Properties predicted by machine learning (not calculations):

| crystal | functional | remark | electron barrier [eV] |
|---|---|---|---|
| 1T-TaSe2/1L PbI2 junction | ML-r2SCAN+rVV10 with HSE06 band edges | this method failed a lab check | 0.73 |
| Nb(100)/1L WSi2N4 junction | ML-r2SCAN+rVV10 with HSE06 band edges | this method failed a lab check | 0.24 |
| Rh(111)/1L GaSe junction | ML-r2SCAN+rVV10 with HSE06 band edges | this method failed a lab check | 1.07 |
| Sn(100)/1L arsenene junction | ML-r2SCAN+rVV10 with HSE06 band edges | this method failed a lab check | 0.70 |
| Pb(111)/1L WSi2N4 junction | ML-r2SCAN+rVV10 with HSE06 band edges | this method failed a lab check | 0.64 |
| NiSi2(111)/1L α-In2Se3 (tetrahedral In down) junction | ML-r2SCAN+rVV10 with HSE06 band edges | this method failed a lab check | 0.51 |
| monolayer HfS2 on Al(110) | ML-r2SCAN+rVV10 with HSE06 band edges | this method failed a lab check | 0.26 |
| Os(0001)/1L PdSe2 junction | ML-r2SCAN+rVV10 with HSE06 band edges | this method failed a lab check | 1.10 |